{"formula": "orthorhombic Cs2CuVS4 (cesium copper vanadium sulfide)", "sg": "Fddd", "xc": "ML-r²SCAN+rVV10", "valence-band hole effective mass [m_e]": 2.43}
{"formula": "cubic La7ScAl8O24 (lanthanum scandium aluminum oxide)", "sg": "Pm-3m", "xc": "ML-r²SCAN", "valence-band hole effective mass [m_e]": 1.63}
{"formula": "tetragonal B14H6Dy2K2O18", "sg": "P4/nmm", "xc": "ML-r²SCAN+rVV10", "valence-band hole effective mass [m_e]": 2.52}
{"formula": "hexagonal SrZnCd2As2I2", "sg": "P63/mmc", "xc": "ML-r²SCAN+rVV10", "valence-band hole effective mass [m_e]": 0.59}
{"formula": "rhombohedral Sr5Co2Sc2O12 (strontium cobalt scandium oxide)", "sg": "R-3m", "xc": "ML-r²SCAN+U", "valence-band hole effective mass [m_e]": 2.95}
{"formula": "monoclinic Na2Tl2P2S6", "sg": "C2/m", "xc": "ML-r²SCAN", "valence-band hole effective mass [m_e]": 1.15}
{"formula": "triclinic C4H12F2Ga2N2O8P2", "sg": "P-1", "xc": "ML-r²SCAN", "valence-band hole effective mass [m_e]": 11.7}
{"formula": "orthorhombic Ag2WO4 (silver tungsten oxide)", "sg": "Pnnm", "xc": "ML-r²SCAN", "valence-band hole effective mass [m_e]": 2.55}
{"formula": "monoclinic Na6Ca2Tl3CrF24", "sg": "C2/m", "xc": "ML-r²SCAN+U", "valence-band hole effective mass [m_e]": 20.2}
{"formula": "rhombohedral Sr2BiNbO6 (strontium bismuth niobium oxide)", "sg": "R-3", "xc": "ML-r²SCAN", "valence-band hole effective mass [m_e]": 0.53}
{"formula": "triclinic ZrSn3CF16", "sg": "P1", "xc": "ML-r²SCAN+rVV10", "valence-band hole effective mass [m_e]": 5.4}
{"formula": "tetragonal PbCd2HfO6 (lead cadmium hafnium oxide)", "sg": "P4/mmm", "xc": "ML-r²SCAN, averaged at 300 K, over all directions", "avg. mh* [m_e]": 1.57}
{"formula": "Rb2Li4B6AsP3", "sg": "P-1", "xc": "ML-r²SCAN", "valence-band hole effective mass [m_e]": 1.01}
{"formula": "LaBe4BClO6F", "sg": "C2", "xc": "ML-r²SCAN", "valence-band hole effective mass [m_e]": 3.3}
{"formula": "cubic Mg3ZrCd3S8 (magnesium zirconium cadmium sulfide)", "sg": "Fm-3m", "xc": "ML-r²SCAN", "valence-band hole effective mass [m_e]": 0.94}
{"formula": "orthorhombic RbKSbF5", "sg": "Cmcm", "xc": "ML-r²SCAN+rVV10", "valence-band hole effective mass [m_e]": 9.8}
{"formula": "Ni2GaSbO6", "sg": "R3", "xc": "ML-r²SCAN+U", "valence-band hole effective mass [m_e]": 6.7}
{"formula": "tetragonal ordered In0.5Sc0.5N", "sg": "I-42d", "xc": "ML-r²SCAN", "valence-band hole effective mass [m_e]": 1.44}
{"formula": "orthorhombic Cs3RuH7 (cesium ruthenium hydride)", "sg": "Fmm2", "xc": "ML-r²SCAN", "valence-band hole effective mass [m_e]": 21.8}
{"formula": "monoclinic As10H6Cl6HgN2", "sg": "C2/m", "xc": "ML-r²SCAN+rVV10", "valence-band hole effective mass [m_e]": 2.04}
{"formula": "triclinic C12H12Na2O14Rb2", "sg": "P-1", "xc": "ML-r²SCAN+rVV10", "valence-band hole effective mass [m_e]": 11.0}
{"formula": "BaLaScZrO6", "sg": "Pc", "xc": "ML-r²SCAN", "valence-band hole effective mass [m_e]": 3.6}
{"formula": "monoclinic Na2Mg2O3 (sodium magnesium oxide)", "sg": "P21/c", "xc": "ML-r²SCAN", "valence-band hole effective mass [m_e]": 4.4}
{"formula": "orthorhombic Mg3ZrO5 (magnesium zirconium oxide)", "sg": "Cmcm", "xc": "ML-r²SCAN", "valence-band hole effective mass [m_e]": 1.83}
{"formula": "triclinic C30H28O4S4", "sg": "P-1", "xc": "ML-r²SCAN+rVV10", "valence-band hole effective mass [m_e]": 6.9}
{"formula": "monoclinic CsGaH5As3O12", "sg": "Cc", "xc": "ML-r²SCAN", "valence-band hole effective mass [m_e]": 11.2}
{"formula": "Sr6Ta2Co2MoS2O18", "sg": "Fmm2", "xc": "ML-r²SCAN+U", "valence-band hole effective mass [m_e]": 2.68}
{"formula": "CdCuAg2Te2Pt2O8", "sg": "C2/c", "xc": "ML-r²SCAN+U", "valence-band hole effective mass [m_e]": 3.6}
{"formula": "orthorhombic MgZn3TeS3", "sg": "Pmn21", "xc": "ML-r²SCAN+rVV10", "valence-band hole effective mass [m_e]": 0.88}
{"formula": "monoclinic Rb2MnCl2F4", "sg": "C2/m", "xc": "ML-r²SCAN+U", "valence-band hole effective mass [m_e]": 4.6}
{"formula": "Ag2NiGeS4", "sg": "P1", "xc": "ML-r²SCAN", "valence-band hole effective mass [m_e]": 1.59}
{"formula": "BaSiTe3", "sg": "P-1", "xc": "ML-r²SCAN+rVV10", "valence-band hole effective mass [m_e]": 0.69}